Estimated by a model fitted to DFT

PdHg(101)/Nb3Si2(111) interface by ML-estimated r²SCAN+rVV10 → interface separation energy 2.92 J/m2